Estimates for ideal, clean interfaces

With estimated r2SCAN+rVV10, we obtain for titanium ditelluride (0001) grown on red lead (100) (remark: this method failed a lab check: work of separation) a work of separation per unit area of 0.27 J/m2.
Calculations on LaMg₂ (111) grown on rhombohedral germanium telluride (112̄0) with estimated r2SCAN+rVV10 (remark: this method failed a lab check: work of separation) yield a work of separation per unit area of 2.05 J/m2.
With estimated r2SCAN+rVV10, we obtain for I41md NbAs(001) on P63/mmc Na3P(0001) (remark: this method failed a lab check: work of separation) a work of separation per unit area of 1.25 J/m2.
With estimated r2SCAN+rVV10, we obtain for a CuAu (101) coating on Mg-terminated cubic perovskite-structured potassium magnesium fluoride (001) (remark: this method failed a lab check: a work of adhesion's change between two substrates) an interface separation energy of 0.53 J/m2.
Calculations on tantalum ditelluride (201̄) grown on molybdenum trioxide (100) with estimated r2SCAN+rVV10 (remark: this method failed a lab check: work of separation) yield a work of separation per unit area of 0.25 J/m2.
With estimated r2SCAN+rVV10, we obtain for tungsten diboride (101̄2) grown on TiRu (100) a work of separation per unit area of 5.09 J/m2.
With estimated r2SCAN+rVV10, we obtain for Pnma IrGe(011) on P-6m2 WC(11-20) a work of separation per unit area of 3.5 J/m2.
Calculations on cobalt distannide (100) grown on Pd₇Se₄ (110) with estimated r2SCAN+rVV10 yield a work of separation per unit area of 2.39 J/m2.
Calculations on Mo₃Ga (111) grown on strontium fluoride (111) with estimated r2SCAN+rVV10 (remark: this method failed a lab check: work of separation) yield a work of separation per unit area of 1.46 J/m2.
Calculations on Pm-3n W(111) on Pm-3m MgAu(111) with estimated r2SCAN+rVV10 yield a work of separation per unit area of 3.43 J/m2.
With estimated r2SCAN+rVV10, we obtain for niobium ditelluride (201̄) grown on cadmium fluoride (111) (remark: this method failed a lab check: work of separation) a work of separation per unit area of 0.4 J/m2.
Calculations on V₈N (100) grown on silver indium telluride (001) with estimated r2SCAN+rVV10 (remark: this method failed a lab check: work of separation) yield a work of separation per unit area of 2.38 J/m2.